| crystal | symmetry | theory | result |
|---|---|---|---|
| CuMg₃Sc₄ | C2/m | ML-DFT (r2SCAN) | reflectance (dip in reflectance) 46.8 % |
| Ir₂MnNb | P4/mmm | ML-DFT (r2SCAN) | density 15.0 g/cm³ |